Machine-learning estimates for possibly hypothetical materials (not first-principles results).

Compound; Space group; System; Method; Remark; Valence band maximum below the vacuum level [eV]
Ni6CrO8; Cmmm, No. 65; (021) surface, from the bulk band edges; ML-HSE06; -; 5.93
Sc6WO12; R-3, No. 148; (11-20) surface, from the bulk band edges; ML-r²SCAN; -; 5.13
Rb2(UO2)2(SO4)3; P-421m; (001) surface, from the bulk band edges; ML-HSE06; -; 7.54
C10H12CuN4Se4; P2_1/c, No. 14; (010) surface, from the bulk band edges; ML-HSE06; -; 5.74
Cs2Se3; P4/nmm, No. 129; (001) surface, from the bulk band edges; ML-HSE06; -; 3.83
CsTlF4; Pbcm, No. 57; (110) surface, from the bulk band edges; ML-HSE06; -; 8.77
SrCuF4; I4/mcm, No. 140; (112) surface, from the bulk band edges; ML-HSE06; -; 8.92
ZrSn2Se2O10; P31m, No. 157; (0001) surface, from the bulk band edges; ML-HSE06; -; 7.84
Sm2Si2O7; P2_1/c, No. 14; (010) surface, from the bulk band edges; ML-HSE06; 4f levels left out; 7.81
K8Sb2Se; Immm; (010) surface, from the bulk band edges; ML-HSE06; -; 2.41
KFeAsF6; C2; (11-1) surface, from the bulk band edges; ML-r2SCAN+U; -; 5.44
Y4Zr3O12; P-1, No. 2; (031) surface, from the bulk band edges; ML-HSE06; -; 7.26